Machine-learning estimates for possibly hypothetical materials.

Zn2CrMgN4 [Pc, No. 7] by ML-HSE06, on the structure from r²SCAN → electronic permittivity in HSE06 6.74
NaAlTe2S [P-3m1, No. 164], Mg_Al center by ML-r²SCAN+rVV10 with HSE06 band edges (remark: further charges may be stable) → transition level above valence band (0/-1) 0.26 eV
47.1Nb2O5-38.2SrO-14.7SiO2 glass (mol%) by ML-r²SCAN with HSE06's shift (remark: a learned potential made the glass; this method failed a lab check) → estimated Tauc gap 4.43 eV
Ge26Sn14Sc14Te46 glass by ML-r²SCAN+rVV10 (remark: a learned potential made the glass) → Young's modulus 33.1 GPa
non-crystalline In23Ge18Ag59 by ML-r²SCAN (remark: a learned potential made the glass) → static dielectric constant 20.9
Ga6Se94 glass by ML-r²SCAN with HSE06's shift (remark: a learned potential made the glass; this method failed a lab check) → estimated Tauc gap 1.39 eV
Rh2ZrAl(211) surface [Fm-3m, No. 225] by ML-r²SCAN → work function 3.81 eV
Sc7Fe2Ge5 [R-3m], (0001) surface by ML-PBEsol → work function 3.16 eV
Sr6Ga2Al(013) surface [Immm, No. 71] by ML-r²SCAN → work function 2.71 eV
amorphous Fe81In19 oxide by ML-r²SCAN+rVV10 (remark: a learned potential made the glass) → Young's modulus 105 GPa
orthorhombic perovskite GdGaO3, at 300 K by ML-r²SCAN → isotopically pure lattice thermal conductivity 6.7 W/(m K)
BiOI monolayer in contact with Tl(0001) by ML-r²SCAN+rVV10 with HSE06 band edges (remark: this method failed a lab check) → electron barrier -0.57 eV
Pb7MnTaW7O32 [Cc] by ML-r²SCAN+U+rVV10 → shear modulus 42.3 GPa
interface between MoIr3 and AlAs(001) by ML-r²SCAN → interface energy 1.11 J/m²
InP(110) on top of TiNiSn(110), coincidence cell 3 by ML-r²SCAN+rVV10 with HSE06 band edges → valence offset (film less substrate) -0.77 eV
Bi4Te3S3 [R3m], at 300 K by ML-r²SCAN+rVV10 → isotopically pure lattice thermal conductivity 1.62 W/(m K)